# Estimates from a network trained on simulations (not simulated directly)

At the ML-HSE06 on a learned potential's paths level, vacancy-mediated H self-diffusion in PbHSe (P21/c) (ion charge: 2, path: the easiest) shows an activation barrier for hopping of 0.55 eV. At the ML-DFT-r2SCAN level, dibarium silicate (Pna21) shows a shear modulus μ of 35.0 GPa.